Estimated by a model fitted to DFT

Formula, Method, Work per unit area to separate the interface into two free surfaces [J m⁻²]
tetragonal MgF2(110) on top of orthorhombic Au2O3(100), ML-predicted r2SCAN+rVV10, 0.65